# Surrogate-model predictions for real and hypothetical materials (not calculations)

an ML model of a dielectric-dependent hybrid + spin-orbit coupling predicts that β-AlGaO3/β-Al0.5In0.5GaO3, (−201) orientation, at the in-plane lattice constant of β-AlIn0.25Ga0.75O3 (remark: this method failed a lab check) has a conduction band offset (β-Al0.5In0.5GaO3 relative to β-AlGaO3) of -0.8 eV. ML-r2SCAN+rVV10 predicts that amorphous Ta74Al20Mg4P2 oxide (remark: a learned potential made the glass) has a modulus of elasticity of 94 GPa. ML-HSE gives the sodium nickel cobalt oxide NaNiCoO4 (C2/m) a predicted E_gap of 2.6 eV. ML-r2SCAN+rVV10 predicts that amorphous Zr-Ba-O (cation ratio Zr:Ba = 91:9) (remark: a learned potential made the glass) has an E_form of -3.6 eV/atom. ML-r2SCAN+rVV10 predicts that Ba2La8Ga2Pd6Ru (I-4m2) has a shear elastic modulus of 14 GPa. ML-r²SCAN gives Pt alloyed with La (T = 550 K) an intergranular segregation free energy of -1.4 eV. ML-r2SCAN+rVV10 predicts that the Ca-Bi compound Ca3Bi5 (Cmcm) has a ΔEf of -0.6 eV/atom. ML-r²SCAN predicts that Ba3Ga3NbMo2O14 (P321) has a total (electronic + ionic) dielectric constant of 17. ML-r2SCAN with hybrid band edges predicts that the SiGe3–Nd0.7Y0.3O1.29N0.14 interface (remark: a learned potential made the glass; this method failed a lab check; 4f levels left out) has an electron injection barrier of 1.9 eV. ML-r2SCAN+rVV10 predicts that the sodium tungsten selenide NaW3Se3 (P63/m) has an incompressibility of 49 GPa. ML-r2SCAN+rVV10 predicts that Ag2CdSnTe2Se2 (C2) has a hole effective mass mh* of 0.6 mₑ. ML-r²SCAN predicts that Cd3NpO6 (R-3) has an incompressibility of 126 GPa. ML-r2SCAN+rVV10 gives bilayer GaISe (remark: this method failed a lab check) a separation energy per unit area of 0.20 J m⁻². ML-r2SCAN+rVV10 with HSE06 band edges gives a Nb-for-Pt substitution in platinum sulfide PtS2 (P63/mmc) (remark: further charges may be stable) a transition level ε(0/-) measured from the VBM of 1.5 eV. ML-r2SCAN+U gives CoMoO3(BO3) (C2/m) a ΔEf of -1.8 eV/atom. ML-r2SCAN+rVV10 gives Nb2P8Se5S15Cl10 (P-1) a predicted E_gap of 1.7 eV.